# Output of a DFT surrogate for known or invented materials

Calculations on Bi12OsO20 [I23] with ML-r²SCAN, averaged at 300 K, over all directions yield an average hole effective mass of 5.4 m_e. Calculations on the (21-30) surface of EuTa2WS6 [P-6] (from the bulk band edges) with ML-HSE06 yield an IP of 4.71 eV. With an ML model of a dielectric-dependent hybrid + spin-orbit coupling, we obtain for BiScO3/AgTa0.5Nb0.5O3 on LaAlO3(001) (remark: this method failed a lab check) a conduction-band offset (second layer minus the first layer) of -1.18 eV. With ML-r²SCAN+U, we obtain for rhombohedral NiCuF6 [R-3, no. 148] (remark: without LO-TO splitting) an ω_max(Γ) of 577 1/cm. With ML-r²SCAN+rVV10, we obtain for BaRa7Sn2As8 [I-42m] a rigidity modulus of 19.3 GPa. Calculations on Ta5Ge3O [P63/mcm] with ML-r2SCAN yield a predicted electronic band gap of 0.00 eV. With ML-r2SCAN, we obtain for tetragonal Na3HoP2 [P4/mbm, no. 127] an electronic contribution to the dielectric constant from r2SCAN of 7.04. Calculations on the Si(111)–Ti2Ga3 interface, with In segregated at the interface with ML-r²SCAN with HSE06 band edges (remark: this method failed a lab check) yield an n-SBH of 0.44 eV.